Estimates, from a fitted model

# ML-estimated band gap [eV]; ML-estimated bulk modulus [GPa]
Mn0.4Al0.6N is 2.7 167
In$_{0.35}$Ga$_{0.65}$N is 2.2 166
Ca0.02Cr0.98SBr (Pmmn) is 1.5 17.4
Ag$_2$CdGeSe$_4$ is 1.4 49.5
RuCoO$_3$ (No. 55) is 0.49 204
chromium selenide bromide is 1.3 19.3
SnMgCdSe$_4$ (No. 43) is 1.9 34.6
Cu$_2$Fe$_2$Nb$_2$O$_9$ is 1.6 130